Machine-learning estimates, not calculations

Pm-3m HoTl(111) on Pm-3m YZn(111) / ML-predicted r2SCAN+rVV10 / work of separation: 2.62 J/m²
Pnma Sb2Se3(101) on Fm-3m NaCl(110) / ML-predicted r2SCAN+rVV10 / work of separation: 0.21 J/m²
ReB2(10−10) (rhenium diboride type)–V(110) interface / ML-predicted r2SCAN+rVV10 (remark: this method has passed no lab check, and failed one on pairs that react) / work of separation: 6.39 J/m²
B-terminated HfB2(0001) (aluminium diboride type)–Ga(010) interface / ML-predicted r2SCAN+rVV10 (remark: this method has passed no lab check, and failed one on pairs that react) / work of separation: 2.99 J/m²
Ta2C(01-11) covered by Nb2B3(010) / ML-predicted r2SCAN+rVV10 / work of separation: 4.65 J/m²
MgCl2(0001) covered by AlN(0001)A / ML-predicted r2SCAN+rVV10 / work of separation: 0.28 J/m²
Rh(111) on TaN-ended TaN(0001) (ε-TaN structure) / ML-predicted r2SCAN+rVV10 (remark: this method has passed no lab check, and failed one on pairs that react) / work of separation: 3.18 J/m²
P4/mmm NbRu(110) on R-3m PtCoO2(0001) / ML-predicted r2SCAN+rVV10 / work of separation: 6.74 J/m²